# Values estimated by a neural network for known or invented materials (not simulated directly)

When a-Y$_{0.37}$Si$_{0.35}$Al$_{0.24}$Ta$_{0.04}$O$_{1.044}$N$_{0.447}$ is calculated with ML-r2SCAN (remark: a learned potential made the glass), the E$_{form}$ is -2.70 eV atom⁻¹.
When the Ti-terminated Ti$_{2}$AlC(0001) (211 MAX type)/Rh(001) interface is calculated with ML-r2SCAN+rVV10 (remark: this method failed a lab check), the work of separation is 6.44 J/m².
When a (100)-oriented surface of Ba$_{3}$SnO in Pnma, orthorhombic (from the bulk band edges) is calculated with ML-HSE06, the ionisation energy is 1.74 eV.
We ran ML-r2SCAN on TaYB$_{2}$ in Amm2, orthorhombic and found that its ρ(300 K) is 29.9 μΩ cm.